ML-r²SCAN gives amorphous Al39Ti29As16Ta16 oxide (remark: a learned potential made the glass) a predicted electronic gap counting tail states of 3.15 eV.

ML-HSE06 gives amorphous SiTaYON (30.5 at.% Si, 2.8 at.% Ta, 2.1 at.% Y, 51 at.% O and 13.6 at.% N) (remark: a learned potential made the glass) a predicted electronic gap counting tail states of 4.01 eV.

ML-r²SCAN predicts that amorphous As36Al32Sr32 oxynitride with 40% N (remark: a learned potential made the glass) has a predicted electronic gap counting tail states of 2.64 eV.

ML-r²SCAN predicts that amorphous Mg64Si30Ti6 oxynitride with 10% N (remark: a learned potential made the glass) has a predicted electronic gap counting tail states of 3.13 eV.